These notes report only estimates from a machine-learned model of what the named methods would give, not calculations or measurements. Some random noise has been added.

The ML-predicted HSE06 number for the neutral binding energy (referenced to the two isolated neutral defects, positive if pairing is favoured) of the P monovacancy and one Co atom in place of a host In atom side by side in InP is 0.4 eV.
For Ti on the Al sublattice immediately neighbouring a single Te atom replacing As in zinc-blende AlAs, the binding energy (separated minus paired, all defects neutral) expected from ML-predicted HSE06 is 0.7 eV.
According to ML-predicted HSE06, the pair binding energy (neutral charge states, negative if unbound) for an extra Zr atom between lattice sites immediately neighbouring the O vacancy in ZrO2 (P21/c) equals 0.6 eV.
Note that the ML-predicted HSE06 pairing energy (isolated neutral defects minus neutral pair, positive if bound) for the nearest-neighbour pair of the Bi_Sb substitutional defect and the O interstitial in GaSb is 0.37 eV.
The entry for CeO2 (Fm-3m) with La occupying one Ce site sitting right next to C on the O sublattice records the ML-predicted HSE06 neutral binding energy (referenced to the two isolated neutral defects, positive if pairing is favoured) as -0.81 eV.
Based on ML-predicted HSE06, the defect binding energy (pair and separate parts all uncharged, positive means bound) for interstitial Pd and As on the C sublattice side by side in SiC (F-43m) is estimated at 0.4 eV.
